Estimated by a model fitted to DFT

Crystal & Space group & System & Functional & Remark & Result \\
\hline
hexagonal La2O3 & - & Br interstitial, q = +1 & ML-predicted r2SCAN & - & migration enthalpy 1.05 eV \\
C & Fd-3m & Sb_C-V_C complex & ML-HSE06 & shallow levels aren't counted & transition level below conduction band (+1/0) 4.23 eV \\